Values estimated by a neural network.

When Ba3Bi2O6 (P-1) is calculated with ML-r2SCAN+U+rVV10, the mean electron effective mass is 1.79 m_e.